Estimated by a model fitted to DFT

According to surrogate DFT-HSE06, a substitutional P atom neighboring C at an interstitial site in Si (remark: shallow levels aren't counted) has an ε(+/0) − Ev of 0.57 eV.

At the ML-estimated DFT-HSE06 level, a Ga-for-W substitution neighboring an I-for-S substitution in tungstenite (WS2) in P63/mmc, No. 194 shows an association energy ((Ga_W–I_S)^0 formed from Ga_W^- + I_S^+, positive if bound) of 0.83 eV.

According to estimated DFT-HSE06, Fe on Sn's site next to Na on Sn's site in rutile SnO2 in P42/mnm (remark: shallow levels aren't counted) has an ε(+/0) − Ev of 0.56 eV.

At the ML-estimated DFT-HSE06 level, interstitial H next to interstitial H in zinc-blende GaAs in F-43m shows an association energy ((H_i–H_i)^0 formed from H_i^- + H_i^+, positive if bound) of 1.89 eV.

According to ML-predicted DFT-HSE06, a Mn-for-Ga substitution neighboring a Si-for-N substitution in GaN (remark: shallow levels aren't counted) has an ε(4+/2+) − Ev of 0.37 eV.

At the surrogate DFT-HSE06 level, a Be-for-Zn substitution neighboring a C-for-Se substitution in ZnSe shows an association energy ((Be_Zn–C_Se)^0 formed from Be_Zn^0 + C_Se^0, positive if bound) of 0.1 eV.

At the ML-predicted DFT-HSE06 level, interstitial H next to interstitial Ni in monoclinic HfO2 in P21/c shows an association energy ((H_i–Ni_i)^2- formed from H_i^- + Ni_i^-, positive if bound) of 0.22 eV.

At the estimated DFT-HSE06 level, an O monovacancy neighboring Li at an interstitial site in bixbyite Y2O3 (remark: shallow levels aren't counted) shows an ε(0/-) − Ev of 5.31 eV.

According to ML-estimated DFT-HSE06, a B-for-Si substitution neighboring a S-for-O substitution in zircon-type HfSiO4 has an association energy ((B_Si–S_O)^- formed from B_Si^- + S_O^0, positive if bound) of 0.84 eV.

At the surrogate DFT-HSE06 level, a Li-for-Al substitution neighboring a Zn-for-Al substitution in α-Al2O3 in R-3c, No. 167 (remark: shallow levels aren't counted) shows an ε(2+/+) − Ev of 0.23 eV.

At the ML-predicted DFT-HSE06 level, Cl on O's site next to S on O's site in wurtzite BeO in P63mc shows an association energy ((Cl_O–S_O)^3+ formed from Cl_O^+ + S_O^2+, positive if bound) of -0.74 eV.

At the surrogate DFT-HSE06 level, Cl migration by the vacancy mechanism in ZrO2 in P42/nmc (tetragonal, on O's site, paired with a vacancy of O, charge +3) shows a migration barrier of 1.39 eV.

At the ML-estimated DFT-r2SCAN level, interstitial Ba diffusion in garnet Y3Al5O12 in Ia-3d, No. 230 (q = +2) shows a migration barrier of 1.17 eV.

According to ML-estimated DFT-HSE06, a Sc-for-Mo substitution neighboring Cl at an interstitial site in 2H-MoS2 (remark: shallow levels aren't counted) has an ε(0/-) − Ev of 0.21 eV.

At the ML-estimated DFT-HSE06 level, a substitutional N atom neighboring Cr at an interstitial site in diamond (C) (remark: shallow levels aren't counted) shows an ε(2+/+) − Ev of 0.72 eV.

At the surrogate DFT-r2SCAN level, P migration by the interstitial mechanism in Si2N2O in Cmc21 (orthorhombic, charge +3) shows a migration barrier of 1.47 eV.

According to ML-DFT-HSE06, a substitutional B atom neighboring a substitutional O atom in Ge has an association energy ((B_Ge–O_Ge)^+ formed from B_Ge^- + O_Ge^2+, positive if bound) of 0.59 eV.

At the ML-predicted DFT-HSE06 level, Cu at an interstitial site neighboring interstitial Ga in β-Ga2O3 (remark: shallow levels aren't counted) shows an ε(5+/4+) − Ev of 1.17 eV.

At the ML-DFT-r2SCAN level, interstitial Sn diffusion in CdTe (q = 0) shows a migration barrier of 0.64 eV.

At the ML-estimated DFT-HSE06 level, a Be-for-B substitution neighboring Co at an interstitial site in h-BN shows an association energy ((Be_B–Co_i)^0 formed from Be_B^- + Co_i^+, positive if bound) of 1.7 eV.

At the ML-estimated DFT-HSE06 level, a Mg-for-In substitution neighboring F at an interstitial site in InP shows an association energy ((Mg_In–F_i)^2- formed from Mg_In^- + F_i^-, positive if bound) of -0.13 eV.

At the surrogate DFT-HSE06 level, diffusion of Ti-site Fe via Ti vacancies in anatase TiO2 in I41/amd, No. 141 (q = 0) shows a migration barrier of 2.36 eV.

At the estimated DFT-HSE06 level, interstitial Au diffusion in MgO (q = +3) shows a migration barrier of 1.62 eV.

According to ML-predicted DFT-HSE06, a Ba-for-Si substitution neighboring a Ge-for-Si substitution in α-quartz SiO2 has an association energy ((Ba_Si–Ge_Si)^2- formed from Ba_Si^2- + Ge_Si^0, positive if bound) of 0.09 eV.

According to estimated DFT-HSE06, a B-for-Sr substitution neighboring vanadium at an interstitial site in tetragonal SrTiO3 (remark: shallow levels aren't counted) has an ε(2+/+) − Ev of 2.9 eV.

According to surrogate DFT-HSE06, a Si-on-C antisite neighboring a Si monovacancy in 4H-SiC in P63mc, No. 186 has an association energy (EF at the VBM, positive if bound) of 3.55 eV.

At the ML-DFT-HSE06 level, S on O's site next to S on O's site in alpha-quartz GeO2 in P3121 shows an association energy (neutral pair from neutral constituents, positive if bound) of 0.17 eV.

According to ML-DFT-HSE06, a Li-for-Zn substitution neighboring a Na-for-Zn substitution in sphalerite (ZnS) (remark: shallow levels aren't counted) has an ε(-/2-) − Ev of 0.47 eV.

At the ML-predicted DFT-r2SCAN level, interstitial Ge diffusion in tetragonal SnO in P4/nmm, No. 129 (q = +2) shows a migration barrier of 1 eV.

According to estimated DFT-HSE06, a C-for-O substitution neighboring a Sb-for-Al substitution in rhombohedral LaAlO3 (remark: shallow levels aren't counted) has an ε(0/2-) − Ev of 4.51 eV.

At the ML-predicted DFT-HSE06 level, a Lu-for-Ga substitution neighboring a W-for-Ga substitution in GaP shows an association energy (neutral pair from neutral constituents, positive if bound) of 0.14 eV.

According to ML-predicted DFT-HSE06, a Cd-for-La substitution neighboring a Si-for-La substitution in hexagonal La2O3 in P-3m1, No. 164 (remark: shallow levels aren't counted) has an ε(+/0) − Ev of 0.78 eV.